Formula & Method & Remark & φ_Bn [eV] \\
\hline
monolayer MoS2 on In(001) & ML-r2SCAN+rVV10 with HSE06 band edges & this method failed a lab check & 0.3 \\
Rh(110)/MoSSe monolayer (Se side down) & ML-r2SCAN+rVV10 with HSE06 band edges & this method failed a lab check & 1.0 \\